Estimates, from a fitted model

Columns: ML-estimated volume per atom [Å³ per atom]; ML-estimated Debye temperature Θ_D [K]
Tl3H2N5O10 | 14.21 178
KPb3H2BrO3 | 19.66 165
La5Mn3S6O7 | 17.35 312
PbCrSi4O10 | 13.31 468
BaP2TeO8 | 14.49 314
AlTlBr4 | 34.6 108
SrVF7 (P2_1) | 13.28 316
Pr0.4Tm0.6AgAs2 | 20.6 257
Co2Sb2MoO10 | 11.30 483
KLi6NbO6 | 10.18 612
Cs0.7Tl0.3Bi | 42.6 103
Cs3Na2LiTeO6 | 17.81 260
Sr2YbSbO6 | 13.71 426
BaGeAu3 | 22.7 159
CeCo4Sn10 | 20.4 293
Mg3Pd4As4 | 16.86 246
H5C6Cl | 10.90 251
Ba2PdSn2O8 | 15.41 332
Cs3Ga2As3O12 | 17.95 273
RbNd2AgS4 | 25.9 239
Y0.1Sc0.9N0.56 | 15.43 536
Cs5MgSe2Br3Cl12 | 30.9 147
TaNbO5 | 14.93 387
VSn2H3CCl2O3 (P-1) | 15.46 235
C2S3Br | 21.8 174
AgFH4MgMoO6 | 11.14 300
Nd4Sc8B4Os2Cl13 | 21.6 279
LiCu2P2O7 (Pbca) | 11.23 441
Cu4MnAs (F-43m) | 13.38 284
CsAg0.089Tl0.801Cl3 | 32.4 132
K2ZrS4Pb | 26.0 236
Li3In6CoO12 | 11.63 437